Hf2Ge3Si [C2221] / ML-DFT-r2SCAN / mean linear CTE at 300 K 10.7 10⁻⁶/K
BaCo4Sb2O12 [I4/m] / ML-DFT-r2SCAN / mean linear CTE at 300 K 6.1 10⁻⁶/K
Si7Ge6P6Se [C2/c] / ML-r2SCAN+rVV10, quasi-harmonic to first order / mean linear thermal expansion coefficient at 300 K from r2SCAN 6.2 10⁻⁶/K
Ca3ZnO4 [Cm, monoclinic] / ML-r2SCAN, quasi-harmonic to first order / mean linear thermal expansion coefficient at 300 K from r2SCAN 6.8 10⁻⁶/K